Estimated by a model fitted to DFT

BN, Sr interstitial in charge state +2, hexagonal | estimated HSE06 | rate-limiting migration barrier: 0.46 eV
Y3Al5O12 in Ia-3d, vanadium migration by the interstitial mechanism, garnet, charge +1 | surrogate DFT (r2SCAN) | migration barrier: 0.84 eV
quartz-type GeO2, Ba_Ge substitutional defect immediately neighbouring the V_Ge defect | ML-estimated HSE06 (remark: shallow levels aren't counted) | ε(-1/-2) above the valence band maximum: 3.17 eV
monoclinic Ga2O3, nearest-neighbor pair of an O_i interstitial and a Br_O substitution | estimated HSE06 | binding energy (positive if they attract) (Fermi level at the conduction band's bottom): 1.55 eV
cubic diamond (C), vanadium in an interstitial position paired with substitutional Cr | ML-HSE06 (remark: shallow levels aren't counted) | (+/0) thermodynamic transition level above the valence band edge: 3.07 eV
4H-SiC in P63mc, Ga on Si's site next to In on Si's site | surrogate HSE06 | energy lowering upon pairing, Ga_Si(-1) + In_Si(0) → Ga_Si–In_Si(-1): 0.13 eV
low quartz (SiO2), vanadium in an interstitial position neighboring a P dopant on an O site | surrogate HSE06 | binding energy of the complex (P_O^{1-} + vanadium_i^{1+} -> (P_O–vanadium_i)^{0}, energy released on pairing): 2.26 eV
anatase TiO2 in I41/amd, nickel atom at an interstitial site beside interstitial fluorine | surrogate HSE06 (remark: shallow levels aren't counted) | charge transition level (+2/+1) below the conduction band minimum: 2.76 eV
monoclinic ZrO2, Ba at a Zr site next to Mn substituting for Zr | surrogate HSE06 | pair binding energy at total charge 0: 1.03 eV
fluorite CaF2, Re at a Ca site next to a C interstitial | ML-predicted HSE06 | pair binding energy for a Fermi level at mid-gap: 1.81 eV
zinc oxide, complex formed by H at an interstitial site and vanadium at an interstitial site | ML-hybrid DFT (HSE06) | binding energy of the complex (positive means attraction) for neutral defects: -0.07 eV
cubic Y2O3, nearest-neighbor pair of a F atom occupying an O site and Be substituting for Y | ML-estimated HSE06 (remark: shallow levels aren't counted) | transition level below conduction band (+1/0): 4.69 eV
zinc-blende InP, Ti interstitial with charge +3 | estimated r2SCAN | migration barrier: 1.66 eV
wurtzite GaN, Na on Ga's site next to P on N's site | ML-HSE06 | complex binding energy for total charge 0: 1.15 eV
β-Si3N4 in P63/m, Na at a site normally held by Si with Y at a site normally held by Si as its nearest neighbour | surrogate HSE06 (remark: shallow levels aren't counted) | (-3/-4) level measured from the valence band maximum: 3.42 eV
WS2 in P63/mmc, 0 state of Cu_int, bulk 2H | ML-predicted r2SCAN | migration enthalpy: 0.65 eV
zinc-blende CdTe, silicon on the tellurium site next to a nickel interstitial | ML-estimated HSE06 | energy released by the reaction Si_Te(-2) + Ni_i(+1) → Si_Te–Ni_i(-1): 1.06 eV
polar orthorhombic HfO2, nearest-neighbor pair of a silicon atom occupying a hafnium site and lutetium substituting for hafnium | surrogate HSE06 (remark: shallow levels aren't counted) | depth of the +1/0 level below the CBM: 5.46 eV
rhombohedral lanthanum aluminate, defect pair of strontium incorporated on the lanthanum sublattice and interstitial vanadium | surrogate HSE06 hybrid DFT (remark: shallow levels aren't counted) | double acceptor level (−/2−) above Ev: 5.21 eV
GaAs, 0 state of the Pd interstitial, zinc-blende | estimated r2SCAN | migration enthalpy: 0.39 eV
α-Al2O3, substitutional F on the O sublattice next to an O atom at an interstitial site | estimated HSE06 | equilibrium binding energy at the conduction band's bottom: 1.06 eV
zinc-blende AlAs, nearest-neighbor pair of substitutional Se on the As sublattice and a Be atom occupying an Al site | estimated HSE06 | defect-pair binding energy for Be_Al(-1) + Se_As(+1) → Be_Al–Se_As(0): 0.6 eV
zinc-blende ZnTe, nearest-neighbor pair of Fe in place of one Zn atom and Al at a Zn site | ML-estimated HSE06 | energy lowering upon pairing, Al_Zn(+1) + Fe_Zn(0) → Al_Zn–Fe_Zn(+1): 0.12 eV
tetragonal SrTiO3, Ta interstitial with charge +2 | surrogate HSE06 | migration barrier: 1.92 eV